Machine-learning estimates, not calculations

Calculations on F on O's site next to a vacancy of Ce in ceria (CeO2) (Fm-3m) with surrogate DFT-HSE06 (remark: shallow levels aren't counted) yield a trap level Et − Ev (+/0) of 1.13 eV.
Calculations on a vacancy–Li defect pair (V_{In}–Li_{i}) in indium phosphide InP with estimated DFT-HSE06 (remark: shallow levels aren't counted) yield a trap level Et − Ev (+/0) of 0.18 eV.
Calculations on Ge on Si's site next to In on Zr's site in ZrSiO4 (I41/amd) with surrogate DFT-HSE06 (remark: shallow levels aren't counted) yield a trap level Et − Ev (−/3−) of 6.13 eV.
Calculations on a Na–Cl defect pair (Na_{Zr}–Cl_{i}) in monoclinic ZrO2 (P2_1/c) with surrogate DFT-HSE06 (remark: shallow levels aren't counted) yield a trap level Et − Ev (3−/4−) of 4.27 eV.
Calculations on an Ag–Cr defect pair (Ag_{Si}–Cr_{i}) in 4H-SiC with ML-DFT-HSE06 (remark: shallow levels aren't counted) yield a trap level Et − Ev (−/2−) of 2.6 eV.
Calculations on a Cl–Si defect pair (Cl_{O}–Si_{La}) in rhombohedral LaAlO3 (R-3c) with ML-estimated DFT-HSE06 (remark: shallow levels aren't counted) yield a trap level Et − Ev (2+/0) of 4.46 eV.
With surrogate DFT-HSE06, we obtain for a K–O defect pair (K_{Hf}–O_{Hf}) in hafnium oxide HfO2 (Pca2_1) (remark: shallow levels aren't counted) a trap level Et − Ev (2−/3−) of 2.01 eV.
With ML-DFT-HSE06, we obtain for C on N's site next to Si on N's site in wurtzite AlN (P63mc) (remark: shallow levels aren't counted) a trap level Et − Ev (2+/+) of 1.75 eV.